Estimated by a model fitted to DFT

formula; functional; remark; result
cubic SrPd2(110) on cubic ScPt3(100); surrogate r²SCAN+rVV10; -; work of separation per unit area 2.9 J/m2
Sn-terminated Zr2SnC(0001)–Ce(111) interface; surrogate r²SCAN+rVV10; this method has passed no lab check, and failed one on pairs that react; interface separation energy 2.8 J/m2
tetragonal TeO2(110) on orthorhombic K2Se3(110); surrogate r²SCAN+rVV10; -; work of separation per unit area 0.8 J/m2
hexagonal C(0001) on rhombohedral LiRhO2(10-14); surrogate r²SCAN+rVV10; this method failed a lab check: work of separation; work of separation per unit area 0.6 J/m2
anti-ThCr2Si2-type Gd2BiO2(001) on B20 PdGa(100); surrogate r²SCAN+rVV10; -; work of separation per unit area 2.3 J/m2
Pm-3m ScAl3(111) on P6/mmm MgB2(0001); surrogate r²SCAN+rVV10; -; work of separation per unit area 3.9 J/m2
P-3m1 CaMg2N2(0001) on I4/mcm BaTe2(100); surrogate r²SCAN+rVV10; -; work of separation per unit area 0.6 J/m2
half-Heusler NbFeSb(110) on cubic GaSb(100); surrogate r²SCAN+rVV10; -; work of separation per unit area 1.8 J/m2
δ-NbN(100) on cubic ZrC(100); surrogate r²SCAN+rVV10; -; work of separation per unit area 1.7 J/m2
orthorhombic SrRuO3(010) on α-Pa(110); surrogate r²SCAN+rVV10; -; work of separation per unit area 6.3 J/m2
tetragonal Mn3Ga(001) on orthorhombic YSi(010); surrogate r²SCAN+rVV10; -; work of separation per unit area 2.2 J/m2
orthorhombic RuAs2(010) on cubic ZrO2(111); surrogate r²SCAN+rVV10; -; work of separation per unit area 0.8 J/m2